{"compound": "monoclinic C₅K₄MgN₂O₅", "space_group": "P2₁", "method": "ML-r2SCAN+rVV10", "hydrostatic pressure coefficient of the energy gap [meV/GPa]": -15}